1. amorphous tin gallium zinc hafnium oxide (Ga/(Sn+Ga+Zn+Hf) = 0.26, Zn/(Sn+Ga+Zn+Hf) = 0.17, Hf/(Sn+Ga+Zn+Hf) = 0.05): ML-r²SCAN+rVV10 (remark: a learned potential made the glass) mass density (ρ) 6.4 g/cm3
2. amorphous niobium lanthanum oxide (La/(Nb+La) = 0.44): ML-r²SCAN+rVV10 (remark: a learned potential made the glass) mass density (ρ) 5.4 g/cm3
3. amorphous silicon titanium barium hafnium oxide (Ti/(Si+Ti+Ba+Hf) = 0.2, Ba/(Si+Ti+Ba+Hf) = 0.1, Hf/(Si+Ti+Ba+Hf) = 0.1): ML-r²SCAN+rVV10 (remark: a learned potential made the glass) mass density (ρ) 3.5 g/cm3
4. amorphous Mo81Hf12Ta7 oxide: ML-r²SCAN+rVV10 (remark: a learned potential made the glass) mass density (ρ) 5.2 g/cm3
5. amorphous zirconium calcium boron oxide (Ca/(Zr+Ca+B) = 0.29, B/(Zr+Ca+B) = 0.19): ML-r²SCAN+rVV10 (remark: a learned potential made the glass) mass density (ρ) 4.3 g/cm3
6. amorphous As-S-Te (32 at.% S and 25 at.% Te, balance As): ML-r²SCAN+rVV10 (remark: a learned potential made the glass) mass density (ρ) 4.3 g/cm3
7. amorphous Co79Ta21 oxide: ML-r²SCAN+rVV10 (remark: a learned potential made the glass) mass density (ρ) 6.5 g/cm3
8. amorphous Ge-Se-S-P (27 at.% Se, 27 at.% S and 9 at.% P, balance Ge): ML-r²SCAN+rVV10 (remark: a learned potential made the glass) mass density (ρ) 3.8 g/cm3
9. amorphous Fe52Ni18P13Sc17: ML-r2SCAN (remark: a learned potential made the glass) mass density (ρ) 6.3 g/cm3
10. amorphous IGO (In:Ga = 68:32): ML-r²SCAN+rVV10 (remark: a learned potential made the glass) mass density (ρ) 6.4 g/cm3
11. amorphous Ge5As8Se59Te28: ML-r²SCAN+rVV10 (remark: a learned potential made the glass) mass density (ρ) 4.8 g/cm3
12. amorphous hafnium tantalum titanium oxide (Ta/(Hf+Ta+Ti) = 0.25, Ti/(Hf+Ta+Ti) = 0.14): ML-r²SCAN+rVV10 (remark: a learned potential made the glass) mass density (ρ) 8.4 g/cm3
13. amorphous Te-Sb-S-Y (24 at.% Sb, 21 at.% S and 10 at.% Y, balance Te): ML-r²SCAN+rVV10 (remark: a learned potential made the glass) mass density (ρ) 5.3 g/cm3
14. amorphous HfSiON (18.7 at.% Hf, 15.3 at.% Si, 62 at.% O and 4 at.% N): ML-r²SCAN+rVV10 (remark: a learned potential made the glass) mass density (ρ) 6.2 g/cm3
15. amorphous Ti55Si41Ba4 oxide: ML-r²SCAN+rVV10 (remark: a learned potential made the glass) mass density (ρ) 3.2 g/cm3
16. amorphous Se-Sb-Ga (40 at.% Sb and 4 at.% Ga, balance Se): ML-r²SCAN+rVV10 (remark: a learned potential made the glass) mass density (ρ) 5.2 g/cm3
17. amorphous Sb-Te-Si (35 at.% Te and 18 at.% Si, balance Sb): ML-r²SCAN+rVV10 (remark: a learned potential made the glass) mass density (ρ) 5.4 g/cm3
18. amorphous Al64Mg24La12 oxide: ML-r²SCAN+rVV10 (remark: a learned potential made the glass) mass density (ρ) 3.6 g/cm3
19. amorphous Si51Al39Zr10 oxynitride with 9% N: ML-r²SCAN+rVV10 (remark: a learned potential made the glass) mass density (ρ) 2.9 g/cm3
20. amorphous W-Pt-Ge-Hf (27 at.% Pt, 22 at.% Ge and 7 at.% Hf, balance W): ML-r2SCAN (remark: a learned potential made the glass) mass density (ρ) 15.8 g/cm3
21. amorphous Ge34Te54Se12: ML-r²SCAN+rVV10 (remark: a learned potential made the glass) mass density (ρ) 5.2 g/cm3
22. amorphous Hf-B-Ta (24 at.% B and 8 at.% Ta, balance Hf): ML-r2SCAN (remark: a learned potential made the glass) mass density (ρ) 13.2 g/cm3
23. amorphous Ge45Se50Te5: ML-r²SCAN+rVV10 (remark: a learned potential made the glass) mass density (ρ) 4.7 g/cm3
24. amorphous bismuth tantalum oxide (Ta/(Bi+Ta) = 0.33): ML-r²SCAN+rVV10 (remark: a learned potential made the glass) mass density (ρ) 8.5 g/cm3
25. amorphous Hf86Si9Ge5 oxynitride with 44% N: ML-r²SCAN+rVV10 (remark: a learned potential made the glass) mass density (ρ) 9.2 g/cm3
26. amorphous AlSiZrBON (13.6 at.% Al, 9.9 at.% Si, 9.1 at.% Zr, 8.6 at.% B, 34.1 at.% O and 24.7 at.% N): ML-r²SCAN+rVV10 (remark: a learned potential made the glass) mass density (ρ) 3.5 g/cm3
27. amorphous lanthanum hafnium oxide (Hf/(La+Hf) = 0.38): ML-r²SCAN+rVV10 (remark: a learned potential made the glass) mass density (ρ) 7.3 g/cm3
28. amorphous Co-B-Fe-Zr (27 at.% B, 13 at.% Fe and 13 at.% Zr, balance Co): ML-r2SCAN (remark: a learned potential made the glass) mass density (ρ) 7.6 g/cm3
29. amorphous Ta55Nb45 oxide: ML-r²SCAN+rVV10 (remark: a learned potential made the glass) mass density (ρ) 5.9 g/cm3
30. amorphous Si78Cr22 oxynitride with 82% N: ML-r²SCAN+rVV10 (remark: a learned potential made the glass) mass density (ρ) 3.4 g/cm3
31. amorphous Fe74Nb26 oxide: ML-r²SCAN+rVV10 (remark: a learned potential made the glass) mass density (ρ) 5.0 g/cm3
32. amorphous Co-Fe-Hf (29 at.% Fe and 12 at.% Hf, balance Co): ML-r2SCAN (remark: a learned potential made the glass) mass density (ρ) 9.7 g/cm3